Approximate values from a learned model for materials that may not exist (not simulated directly):

Calculations on a GaN(10-10) (P6_3mc)/RbHoSe2(10-11) (R-3m) junction with ML-r²SCAN+rVV10 with HSE06 band edges (remark: 4f levels left out) yield a valence offset (film less substrate) of -0.68 eV. Calculations on the Zn3Hf/a-ZrO2 interface, with 7 O/nm² at the interface with ML-r2SCAN (remark: a learned potential made the glass; this method failed a lab check) yield an effective work function of 4.02 eV. With ML-r2SCAN, we obtain for SrCa2Al2N4 (Pnna) a shear modulus of 62 GPa. With ML-HSE06, we obtain for GeB2O4 (R-3) an estimated band gap of 4.70 eV. With ML-r2SCAN, we obtain for melt-quenched amorphous Y0.68Nb0.32O1.82 (remark: a learned potential made the glass) a static dielectric constant of 21.0. Calculations on melt-quenched amorphous aluminum silicon lanthanum oxynitride (Al0.5Si0.45La0.05O0.863N0.575) with ML-HSE06 (remark: a learned potential made the glass) yield an estimated gap with tail states of 4.22 eV. With ML-HSE06, we obtain for tetragonal Cl4EuFr2 (I4/mmm) an estimated band gap of 2.61 eV. With ML-r2SCAN, we obtain for orthorhombic PRh2Y (Cmmm) a bulk modulus of 168 GPa.